# ML estimates for known or invented materials (not calculations)

Task: estimate the ML-HSE06 + SOC result for the junction between In₀.₇₅Al₀.₂₅As₀.₅P₀.₅ and GaP grown on AlSb(001) (remark: this method failed a lab check).
Answer: valence band step from the second layer to the first layer -0.31 eV

Task: estimate the ML-r2SCAN with HSE06 band edges result for N on O's site in CsSm(CO3)2 in C2/c (in the growth that favours it most) (remark: further charges may be stable).
Answer: E_form (EF at midgap) 2.47 eV